Mo4InSi (P4/mcc) / ML-DFT (r2SCAN) / reflectance (650 nm): 57.1 %